These calculated values have been blurred a little, so none is exact

| crystal | system | functional | result |
|---|---|---|---|
| InGaAs2 | interstitial C [+2], ordered zinc-blende | approximate r2SCAN | migration enthalpy (within the (0 0 1) plane) 1.33 eV |
| rutile GeO2 | As on Ge's site next to Sb on Ge's site | approximate HSE06 | ε(+2/0) − E_V 2.81 eV |
| α-quartz SiO2 | S on the O sublattice paired with interstitial Na at nearest-neighbour distance | approximate HSE06 | transition level above valence band (0/-1) 5.36 eV |
| α-Al2O3 | Cl on O's site next to a vacancy of O | approximate HSE06 | energy of the +2/+1 transition above the valence band top 3.39 eV |